Estimates, from a fitted model

# ML-estimated Debye temperature [K]; ML-estimated thermal conductivity κ [W/(m K)]
Al1 Pt2 Sc1, 217 29
Ag1 Nb1 O2, 334 18
NdW2, 223 17
Li13Ge5 [P-3m1], 423 23
Ru3 Sr1, 237 14
Cr3 Fe5 O12, 596 8
Ir1 Mg2 Nd1, 221 15
Ge1 N1 Re2 Tb1, 310 9